## a-Si₀.₄₉B₀.₂₂Al₀.₁₆La₀.₁₃O₀.₉₀₉N₀.₅₅₇
ML-r2SCAN+rVV10 results
remark: a learned potential made the glass
E: 108 GPa

## tribarium tungstate (R-3)
ML-r²SCAN results
E_f: -2.89 eV per atom

## trigonal Te(10-10)/tetragonal HgCdTe₂(001) [zincblende (100)] interface
ML-r2SCAN+rVV10 with HSE06 band edges results
valence band offset of Te with respect to HgCdTe₂: 0.24 eV

## Zn₀.₆₈₇₅Mg₀.₃₁₂₅S₀.₁₈₇₅Se₀.₈₁₂₅–Si₀.₁₅₆₂₅Ge₀.₈₄₃₇₅ heterointerface (substrate: Si₀.₂₅Ge₀.₇₅(001))
ML-HSE06 + SOC results
remark: this method failed a lab check
valence band offset of Zn₀.₆₈₇₅Mg₀.₃₁₂₅S₀.₁₈₇₅Se₀.₈₁₂₅ with respect to Si₀.₁₅₆₂₅Ge₀.₈₄₃₇₅: -1.72 eV

## β-Al₁.₂₅In₀.₂₅Ga₀.₅O₃–β-Al₀.₂₅Ga₁.₇₅O₃ heterointerface (substrate: β-Al₁.₂₅Ga₀.₇₅O₃(−201))
an ML model of a dielectric-dependent hybrid + SOC results
remark: this method failed a lab check
conduction band offset of β-Al₀.₂₅Ga₁.₇₅O₃ with respect to β-Al₁.₂₅In₀.₂₅Ga₀.₅O₃: -0.55 eV

## Pd₂Ru₃Th (Cmmm), (130) surface plane
ML-r²SCAN results
E_surf: 1.84 J/m2

## Au(001)/MgWO₄(010) (wolframite type)
ML-r2SCAN+rVV10 with HSE06 band edges results
ΦBn: 1.54 eV

## amorphous Ge10Se55S35
ML-r²SCAN results
remark: a learned potential made the glass
ε(0): 6.50

## HfSn2O6 (Cmmm)
ML-r2SCAN+rVV10 results
electron band mass: 0.32 m_0

## CuNi₅O₆ (P31c)
ML-HSE results
ion-clamped dielectric constant: 5.41

## Ag2Al2TeSe3 (C2)
ML-r2SCAN+rVV10 results
effective mass (holes): 0.94 m_0

## amorphous 98SiO₂-2La₂O₃ (mol%)
ML-r²SCAN results
remark: a learned potential made the glass
energy of formation per atom: -2.95 eV per atom

## ZnBeP2ON4 (P21)
ML-r²SCAN results
remark: without LO-TO splitting
highest-frequency Γ mode without LO–TO splitting: 1146 cm-1

## BaF₅NaPb (Cc)
ML-r2SCAN+U results
E_f: -3.28 eV per atom

## monoclinic Pt₅Se₄(001)/γ-Li₃PO₄(101)
ML-r2SCAN+rVV10 results
remark: this method failed a lab check
work of separation: 0.47 J/m2

## In₅MnZr (P4/mmm), (312) surface plane
ML-RPBE results
RPBE adsorption energy of H: -0.08 eV

## copper magnesium tin sulfide (I-42m)
ML-r²SCAN results
remark: without LO-TO splitting
highest-frequency Γ mode without LO–TO splitting: 365 cm-1

## C30H24CoY4O14 (P-1)
ML-r2SCAN+rVV10 results
electron band mass: 22.9 m_0

## Ni(001) on Mo2N(100) (anti-anatase structure)
ML-r2SCAN+rVV10 results
remark: this method failed a lab check
work of separation: 4.00 J/m2

## Cd₃Te₄Zn (I-42m), substitutional lithium impurity at the zinc site
an ML model of the study of a defect (r2SCAN+rVV10, against HSE06's band edges) results
remark: further charges may be stable
formation energy of the defect with the Fermi level at mid-gap, under growth conditions that favour it: 0.06 eV

## As₃Ca₂Cu₄Mg (P-4m2)
ML-r²SCAN results
shear elastic modulus: 38.3 GPa

## Ge₂O₇Tl₂ (Fd-3m)
ML-r²SCAN results
E_f: -1.35 eV per atom

## AuCu3-type TmIn₃(100)/cubic ZrO₂(111)
ML-r2SCAN+rVV10 with HSE06 band edges results
remark: this method failed a lab check; 4f levels left out
ΦBn: 0.64 eV

## SrMgSi2 (Pnma)
ML-r2SCAN, quasi-harmonic to first order results
mean linear thermal expansion coefficient at 300 K from r2SCAN: 14.2 ppm/°C

## InLa₁₆Ni₆Ru₂ (R3m)
ML-r²SCAN results
plasma frequency ωp: 1.57 eV

## GeLaMg (P-62m)
ML-r²SCAN results
predicted electronic band gap: 0.00 eV

## amorphous Ba0.7La0.3O1.15 on InP
ML-r2SCAN with hybrid band edges results
remark: a learned potential made the glass; this method failed a lab check
ΔEc (Ba₀.₇La₀.₃O₁.₁₅ relative to InP): 1.78 eV

## Ca₃SnY (I4/mcm)
ML-r²SCAN results
shear elastic modulus: 22.0 GPa

## film of Fe₃Si on GaAs(110)
ML-r2SCAN with HSE06 band edges results
remark: this method failed a lab check
ΦBn: 0.46 eV

## a-Si₀.₈₆Ti₀.₀₈Al₀.₀₆O₁.₃₃₇N₀.₄₂₂
an ML model of a learned potential results
density (d): 2.53 g cm⁻³

## Ag₃Fe₈P₃S₁₈ (Cmm2), interchange of one P atom and one S atom, charge: 0
ML-r²SCAN results
ΔE for site exchange of a nearby atom pair: 2.02 eV

## a-Sb₃₈Ge₁₈Sn₄₄
ML-r2SCAN+rVV10 results
remark: a learned potential made the glass
mass per unit volume: 6.13 g cm⁻³